Estimated by a model fitted to DFT

At the ML-r²SCAN+rVV10 level, P-31m Ta2N(0001) on Fm-3m PbTe(110) (remark: this method failed a lab check: work of separation) shows a work of separation (WoS) of 2.04 J m-2. According to ML-r²SCAN+rVV10, an α-W (111)/cubic HfW₂ (100) stack has a work of separation (WoS) of 5.77 J m-2. According to ML-r²SCAN+rVV10, a PbFCl-type BaHCl (001)/tetragonal Ba₂ZrO₄ (001) stack has a work of separation (WoS) of 0.45 J m-2. At the ML-r²SCAN+rVV10 level, P-6m2 TaN(10-10) on P21/m TaSe3(001) shows a work of separation (WoS) of 0.43 J m-2. At the ML-r²SCAN+rVV10 level, a NaCl-type NaH (100)/tetragonal GeO₂ (110) stack shows a work of separation (WoS) of 0.6 J m-2. At the ML-r²SCAN+rVV10 level, Pm-3m KTaO3(100) on Fm-3m NaCl(110) shows a work of separation (WoS) of 0.67 J m-2. According to ML-r²SCAN+rVV10, a β′-TaRu (110)/half-Heusler YPtSb (100) stack (remark: this method failed a lab check: work of separation) has a work of separation (WoS) of 2.58 J m-2. According to ML-r²SCAN+rVV10, a tetragonal NbP (101)/fcc Pt (100) stack has a work of separation (WoS) of 4.74 J m-2. At the ML-r²SCAN+rVV10 level, an orthorhombic VB (010)/tetragonal CuAl₂ (211) stack shows a work of separation (WoS) of 4.09 J m-2. At the ML-r²SCAN+rVV10 level, a cubic NaCl (100)/cubic LiBr (100) stack shows a work of separation (WoS) of 0.45 J m-2. According to ML-r²SCAN+rVV10, a hexagonal ZrB₂ (112̄0)/tetragonal AgYTe₂ (101) stack (remark: this method failed a lab check: work of separation) has a work of separation (WoS) of 1.7 J m-2. According to ML-r²SCAN+rVV10, Ca (001) in contact with MgTiO₃ (101̄4) (remark: this method failed a lab check: a work of adhesion's change between two substrates) has an interfacial cleavage energy of 1.36 J m-2. At the ML-r²SCAN+rVV10 level, an α-W (110)/cubic BN (111)A stack (remark: this method failed a lab check: work of separation) shows a work of separation (WoS) of 4.25 J m-2. According to ML-r²SCAN+rVV10, Pm-3m LaPb3(100) on P6/mmm TaB2(10-12) has a work of separation (WoS) of 2.34 J m-2. At the ML-r²SCAN+rVV10 level, a pyrochlore Gd₂Sn₂O₇ (110)/trigonal La₂O₂S (0001) stack shows a work of separation (WoS) of 0.94 J m-2. According to ML-r²SCAN+rVV10, a C49 ZrSi₂ (001)/B2 TiRe (111) stack has a work of separation (WoS) of 4.3 J m-2. At the ML-r²SCAN+rVV10 level, a cubic TaIr₃ (110)/hexagonal Ti₂GaC (0001) stack shows a work of separation (WoS) of 6.13 J m-2. According to ML-r²SCAN+rVV10, Pm-3m TmTl(110) on Pnma PtSi(011) has a work of separation (WoS) of 2.46 J m-2. According to ML-r²SCAN+rVV10, F-43m ZnTe(100) on Pmmm KAuO2(010) has a work of separation (WoS) of 0.56 J m-2. At the ML-r²SCAN+rVV10 level, Fm-3m ErAs(100) on Cmcm Y3Ge4(001) shows a work of separation (WoS) of 1.29 J m-2. According to ML-r²SCAN+rVV10, a D022 NbGa₃ (001)/orthorhombic NiSi (001) stack has a work of separation (WoS) of 2.94 J m-2. At the ML-r²SCAN+rVV10 level, a bcc Na (100)/orthorhombic Ca₂Ge (100) stack (remark: this method failed a lab check: work of separation) shows a work of separation (WoS) of 0.61 J m-2. At the ML-r²SCAN+rVV10 level, a B₂₇-TiB (101)/cubic TaC (100) stack shows a work of separation (WoS) of 3.44 J m-2. According to ML-r²SCAN+rVV10, an anti-ThCr2Si2-type Gd₂BiO₂ (001)/tetragonal SrO₂ (001) stack (remark: this method failed a lab check: work of separation) has a work of separation (WoS) of 4.45 J m-2.